Estimated by a model fitted to DFT

| Crystal | Space group | Case | Functional | Remark | Result |
|---|---|---|---|---|---|
| quartz (silica) | P3_221 | Al dopant on a Si site adjacent to a Si vacancy defect | ML-predicted HSE06 | shallow levels aren't counted | (1+/0) defect level above the top of the valence band 0.8 eV |
| hafnium oxide | Pca2_1 | Ag dopant on a Hf site adjacent to a Te dopant on an O site | ML-predicted HSE06 | shallow levels aren't counted | (3−/4−) defect level above the top of the valence band 6.05 eV |